Rough figures, taken from calculations and perturbed at random

compound & system & theory & pairing energy (Fermi level at the host's own trapped hole's level, isolated defects minus complex) [eV] \\
\hline
ferroelectric orthorhombic HfO$_{2}$ & defect pair of Zr replacing Hf and Si replacing Hf & approximate HSE06 & 0.21 \\